Neural-network predictions for known or invented materials (not simulated directly):

We ran ML-r²SCAN+rVV10 on F4̄3m boron phosphide (100) on top of P6₃mc gallium nitride (112̄0) (remark: this method failed a lab check) and found that its work of separation is 3.22 J/m². When P43212 SiO2(001) on C2/c Bi2Se3O10(100) is calculated with ML-r²SCAN+rVV10 (remark: this method failed a lab check), the work of separation is 1.66 J/m². We ran ML-r²SCAN+rVV10 on Pnma CaTiO3(100) on Fm-3m Cu(111) (remark: this method failed a lab check) and found that its work of separation is 1.20 J/m². We ran ML-r²SCAN+rVV10 on P42/mnm CrO2(100) on Fm-3m Cu(111), fit 3 (remark: this method failed a lab check) and found that its work of separation is 1.97 J/m². We ran ML-r²SCAN+rVV10 on Pnma Co2Si(100) on P63/mmc K3As(10-11) (remark: this method failed a lab check) and found that its work of separation is 1.58 J/m². We ran ML-r²SCAN+rVV10 on R-3c Ni3C(01-12) on P-4m2 InGaP2(100) [zincblende (110)] (remark: this method failed a lab check) and found that its work of separation is 2.88 J/m². When Fm3̄m iridium(111) on top of I4₁/amd hafnium silicate (110) is calculated with ML-r²SCAN+rVV10 (remark: this method failed a lab check), the work of separation is 1.19 J/m². We ran ML-r²SCAN+rVV10 on Fm3̄m yttrium dihydride (111) on top of Fd3̄m LaRh₂(111) (remark: this method failed a lab check) and found that its work of separation is 1.75 J/m².